| compound | space group | functional | negative ratio of transverse to axial strain |
|---|---|---|---|
| Ca3Cu2Zn3 | Cmcm, No. 63 | ML-r²SCAN | 0.336 |
| Hf3MnO | C2221, No. 20 | ML-r²SCAN | 0.259 |
| Dy3NiSn3 | Imm2, No. 44 | ML-r²SCAN | 0.289 |
| O6RbSbW | P4122, No. 91 | ML-r²SCAN | 0.257 |
| PdSc2Th | Cmcm, No. 63 | ML-r²SCAN | 0.323 |
| Re8Si2Y | Immm, No. 71 | ML-r²SCAN | 0.303 |
| FeHf4O9 | P1 | ML-r2SCAN+U | 0.316 |
| AuMoP8 | P-31c, No. 163 | ML-r²SCAN | 0.239 |
| AlF6 | P-1 | ML-r2SCAN+rVV10 | 0.244 |
| AgPd3Sc2Sn4 | P-4m2, No. 115 | ML-r²SCAN | 0.416 |
| ScMgZn4 | F-43m | ML-r²SCAN | 0.258 |
| Au4GaMg2Y | R-3m, No. 166 | ML-r²SCAN | 0.362 |
| C7H3I2CoO4 | P-1, No. 2 | ML-r2SCAN+rVV10 | 0.288 |
| GdMn4Ta | P-6m2, No. 187 | ML-r²SCAN | 0.163 |
| K2Hg2TeO6 | I4/mcm | ML-r²SCAN | 0.325 |
| CaIr2O5 | P6/mmm, No. 191 | ML-r²SCAN | 0.339 |